# Output of a DFT surrogate for known or invented materials

| compound | method | remark | work of separation W$_{sep}$ [J m⁻²] |
|---|---|---|---|
| double-layer BiMoTe$_{3}$ | ML-r²SCAN+rVV10 | this method failed a lab check | 0.321 |
| double-layer HfTe$_{3}$ | ML-r²SCAN+rVV10 | this method failed a lab check | 0.381 |
| double-layer CuTe$_{2}$I | ML-r²SCAN+rVV10 | this method failed a lab check | 0.301 |
| HgIn$_{2}$Te$_{4}$ bilayer (space group No. 186) | ML-r²SCAN+rVV10 | this method failed a lab check | 0.287 |
| double-layer Ni(OH)$_{2}$ | ML-r²SCAN+rVV10 | this method failed a lab check | 0.643 |
| double-layer PdSeS | ML-r²SCAN+rVV10 | this method failed a lab check | 0.413 |
| bilayer ThS3 | ML-r²SCAN+rVV10 | this method failed a lab check | 0.279 |
| double-layer CoNH$_{3}$F$_{3}$ | ML-r²SCAN+rVV10 | this method failed a lab check | 0.573 |
| double-layer Bi$_{2}$O$_{3}$ | ML-r²SCAN+rVV10 | this method failed a lab check | 0.414 |
| double-layer TiTaS$_{4}$ | ML-r²SCAN+rVV10 | this method failed a lab check | 0.339 |
| double-layer Ta$_{2}$PtS$_{6}$ | ML-r²SCAN+rVV10 | this method failed a lab check | 0.342 |
| double-layer NiS | ML-r²SCAN+rVV10 | this method failed a lab check | 0.454 |
| bilayer PtSe | ML-r²SCAN+rVV10 | this method failed a lab check | 0.582 |
| double-layer CoNiS$_{4}$ | ML-r²SCAN+rVV10 | this method failed a lab check | 0.791 |
| double-layer RuTeSe$_{4}$ | ML-r²SCAN+rVV10 | this method failed a lab check | 0.347 |
| double-layer WS$_{2}$ | ML-r²SCAN+rVV10 | this method failed a lab check | 0.344 |
| double-layer LuPS$_{4}$ | ML-r²SCAN+rVV10 | this method failed a lab check | 0.228 |
| double-layer V$_{2}$GeSe$_{4}$ | ML-r²SCAN+rVV10 | this method failed a lab check | 0.330 |
| double-layer NiBS | ML-r²SCAN+rVV10 | this method failed a lab check | 0.392 |
| double-layer NbMoS$_{4}$ | ML-r²SCAN+rVV10 | this method failed a lab check | 0.379 |
| double-layer GeO$_{2}$ | ML-r²SCAN+rVV10 | this method failed a lab check | 0.398 |
| double-layer InTeBr | ML-r²SCAN+rVV10 | this method failed a lab check | 0.203 |
| double-layer SeP$_{2}$S$_{6}$ | ML-r²SCAN+rVV10 | this method failed a lab check | 0.240 |
| double-layer CoAsS | ML-r²SCAN+rVV10 | this method failed a lab check | 0.501 |